Surrogate-model predictions

Crystal; Theory; Remark; Ideal work of separation [J/m2]
LaSn3(110) on top of SrNbO3(100); surrogate r2SCAN+rVV10; -; 1.27
Pm-3m YPd3(100) on P4/mmm MnPd(110); surrogate r2SCAN+rVV10; -; 3.38
I41/a SrWO4(001) on F-43m ZnSe(100); surrogate r2SCAN+rVV10; -; 0.76
P42/mnm IrO2(100) on F-43m BN(110); surrogate r2SCAN+rVV10; this method failed a lab check: work of separation; 1.32
YB2(11-20) on top of TiSi2(111) [Fddd]; surrogate r2SCAN+rVV10; -; 2.93
Cu2GeTe3(101) on top of ε-GaSe(0001); surrogate r2SCAN+rVV10; this method failed a lab check: work of separation; 0.28
cubic SrZrO3(110) on top of ScAlN2(010) [wurtzite (10-10)]; surrogate r2SCAN+rVV10; -; 1.94
P4/mmm CoPt(001) on Cmcm La3TaO7(100); surrogate r2SCAN+rVV10; this method failed a lab check: work of separation; 0.75
F-43m LiZnP(110) on Pa-3 MgTe2(110); surrogate r2SCAN+rVV10; -; 0.8
PdCu3(111) on top of MgTiO3(0001); surrogate r2SCAN+rVV10; this method failed a lab check: work of separation; 0.87
P63/mmc Tm(0001) on P63/mmc V2AlC(0001); surrogate r2SCAN+rVV10; -; 3.67
HfH2(101) on top of LaBr3(10-10); surrogate r2SCAN+rVV10; this method failed a lab check: work of separation; 0.37